Estimated by a model fitted to DFT

| crystal | symmetry | case | method | result |
|---|---|---|---|---|
| 2H-WSe2 | - | O on Se's site next to interstitial O | ML-predicted HSE06 | E_B (neutral) 0.52 eV |
| alpha-Al2O3 | R-3c | Mg_Al-Sc_Al complex | ML-predicted HSE06 | binding energy of the complex formed via Mg_Al(+1) + Sc_Al(+1) → Mg_Al–Sc_Al(+2) 0.1 eV |
| rutile GeO2 | - | complex of C in place of one O atom and substitutional Li on the Ge sublattice | ML-HSE06 | binding energy for all-neutral constituents 5.53 eV |
| crystalline InGaZnO4, with Ga and Zn ordered in rows | - | Cr_i interstitial beside lithium substituting for zinc | ML-estimated HSE06 | energy released by the reaction Li_Zn(0) + Cr_i(+3) → Li_Zn–Cr_i(+3) 1.78 eV |